Task: estimate the ML-DFT-r2SCAN result for Ni alloyed with Mg (T = 650 K).
Answer: ΔG_seg at grain boundaries -0.56 eV

Task: estimate the ML-DFT-r2SCAN result for the intermetallic La3RhAl (31-1) surface (C2/m, #12).
Answer: surface formation energy 0.80 J/m²

Task: estimate the ML-HSE06+SOC result for Si0.6875Ge0.3125/Si0.78125Ge0.21875 on Si(001) (remark: this method failed a lab check).
Answer: conduction band step from the first layer to the second layer -0.03 eV

Q: What does ML-DFT-r2SCAN give for the Li4Be3V3O12Cl (110) surface (P-43n, #218)?
A: The E_ads(H) from r2SCAN is -0.05 eV.

Q: What does ML-G0W0 with spin-orbit coupling give for W3TeSe5 (Cm, #8)?
A: The estimated energy gap is 1.29 eV.

Q: What does ML-DFT-r2SCAN give for Ba7I2F12 (P-1, #2) (at 300 K)?
A: The isotopically pure lattice thermal conductivity is 1.12 W/mK.

Task: estimate the ML-DFT-r2SCAN result for the lithium magnesium phosphide LiMgP (P-43m, #215).
Answer: high-frequency dielectric constant 6.48

Q: What does ML-r2SCAN+rVV10 give for P21/m TiS3(001) on I-42d CuGaSe2(110) (remark: this method failed a lab check)?
A: The W_sep is 0.27 J/m².

Q: What does ML-r2SCAN+rVV10 with HSE06 band edges give for the orthorhombic perovskite BaTiO3(100)/rhombohedral Cs2O(10-14) interface?
A: The valence band step from the substrate to the film is -1.46 eV.

Q: What does ML-DFT-r2SCAN give for largely disordered La3Ru on amorphous HfSiO4 (remark: a learned potential made the glass)?
A: The work of separation with slabs frozen at the interface geometry is 3.04 J/m².

Task: estimate the ML-r2SCAN with hybrid band edges result for the GaN–amorphous Y0.6Mg0.4O0.79N0.34 interface (remark: a learned potential made the glass; this method failed a lab check).
Answer: conduction-band offset ΔE_c (insulator relative to the semiconductor) 0.65 eV

Task: estimate the ML-HSE06+SOC result for InAs/In0.625Al0.25Ga0.125As0.8125P0.1875 on InP(001) (remark: this method failed a lab check).
Answer: conduction band step from the first layer to the second layer 0.46 eV

Task: estimate the ML-r2SCAN with HSE06's shift result for amorphous Hf47Y26Ta27 oxide (remark: a learned potential made the glass; this method failed a lab check).
Answer: estimated optical band gap (Tauc) 5.02 eV

Q: What does ML-r2SCAN, without spin-orbit coupling, over all directions give for SrCa3(CO3)4 (R32, #155)?
A: The conduction-band effective mass is 1.73 m_0.

Q: What does ML-DFT-r2SCAN give for RhAlO3 (R-3c)?
A: The static dielectric constant κ is 11.2.

Task: estimate the ML-DFT-r2SCAN result for the nickel mercury germanide Ni3HgGe2 (Immm, #71).
Answer: shear elastic modulus 41.7 GPa

Task: estimate the ML-r2SCAN with HSE06's shift result for a-HfSiBaBOx (Hf:Si:Ba:B = 50:23:15:12) (remark: a learned potential made the glass; this method failed a lab check).
Answer: estimated optical band gap (Tauc) 5.83 eV

Q: What does ML-HSE06+SOC give for the ZnxCd1−xSe (x = 0.375)/InxGa1−xSb (x = 0.75) interface, pseudomorphic on InP(001) (remark: this method failed a lab check)?
A: The valence band step from the second layer to the first layer is -1.87 eV.

Q: What does ML-DFT-r2SCAN give for the K4CdAsP (20-1) surface (Cm, #8)?
A: The surface formation energy is 0.20 J/m².

Task: estimate the ML-DFT-r2SCAN result for the intermetallic Ba2LaFe3Mg9 (110) surface (P4/mmm, #123).
Answer: surface formation energy 0.74 J/m²

Task: estimate the ML-HSE06+SOC result for the HgxMg1−xSe (x = 0.5)/MgS1−xTex (x = 0.375) interface, pseudomorphic on GaSb(110) (remark: this method failed a lab check).
Answer: valence band step from the second layer to the first layer -0.07 eV

Task: estimate the ML-DFT-r2SCAN result for the magnesium gallium boride MgGa3B8 (P6/mmm, #191).
Answer: incompressibility 159 GPa

Q: What does ML-DFT-r2SCAN give for the gold germanide AuGe64 (R-3m, #166)?
A: The shear elastic modulus is 48.4 GPa.

Q: What does ML-r2SCAN+U give for NaLi5Mn3Ni3O12 (P212121, #19) (remark: without LO-TO splitting)?
A: The ω_max(Γ) is 699 cm-1.